Zn (0001)/monolayer antimonene contact by ML-r²SCAN+rVV10 with HSE06 band edges (remark: this method failed a lab check) → n-type Schottky barrier 0.7 eV